Estimates for ideal, clean interfaces

formula	theory	remark	separation work [J m-2]
cobalt(101̄1) (P6₃/mmc) on niobium nitride (100) (Fm3̄m)	estimated r2SCAN+rVV10	-	2.86
Fm-3m TaN(100) on P21/c Ca3WO6(010)	estimated r2SCAN+rVV10	this method failed a lab check: work of separation	2.21